Estimates from a network trained on simulations for known or invented materials (not first-principles results).

Compound  Space group  Method  Result
weberite-type NbNd3O7  Cmcm  ML-r²SCAN  electronic permittivity by r2SCAN 4.7
Cu2Li2O3  C2/c  ML-HSE  electronic permittivity 4.2
Cu2Si3O8  C2/m  ML-r2SCAN and HSE06  electronic permittivity 3.4
BaZnF4 (barium zinc fluoride)  I4/mcm  ML-r2SCAN and HSE06  electronic permittivity 2.1
Li2CuPS4  I-4  ML-HSE  electronic permittivity 4.7
InSmBa2Te5  Cmc2_1  ML-r²SCAN  electronic permittivity by r2SCAN 7.6
SrAlC4O8  Pmna  ML-r²SCAN  electronic permittivity 2.5
Co6VNa3O14  Cc  ML-r2SCAN+U  electronic permittivity 6.0
Tc2Rb5O6  C2/c  ML-r2SCANh  electronic permittivity 3.2
Cd3SrSc2Ta2O12  P21/m  ML-r²SCAN  electronic permittivity 4.8
CdTl2O4  I4_1/a  ML-r2SCANh  electronic permittivity 6.1
Al2TiSrN4  I-4  ML-HSE  electronic permittivity 5.3
Cu2UK2As2S7  P-1  ML-HSE  electronic permittivity 5.2
NpNa2I6  R-3  ML-r2SCAN and r2SCAN+rVV10  electronic permittivity 4.1
NaCaPO4 (sodium calcium phosphate)  P31c  ML-r²SCAN  electronic permittivity 2.5
FeGd3O6  Cmc2_1  ML-r2SCAN+U and HSE06  electronic permittivity 4.1